Machine-learning estimates, not calculations

| Formula | Symmetry | System | Functional | Result |
|---|---|---|---|---|
| monoclinic HfO2 | P21/c | Be_Hf-In_Hf pair | ML-HSE06 | binding energy (positive if they attract) (Be_Hf(-2) + In_Hf(-1) → Be_Hf–In_Hf(-3)) -0.15 eV |
| 4H-SiC | - | Zr_C-H_i pair | ML-HSE06 | binding energy (positive if they attract) (Zr_C(0) + H_i(-1) → Zr_C–H_i(-1)) 0.63 eV |
| sapphire (Al2O3) | - | Cd on Al's site next to Se on O's site | ML-HSE06 | binding energy for E_F pinned at the conduction band's bottom 0.17 eV |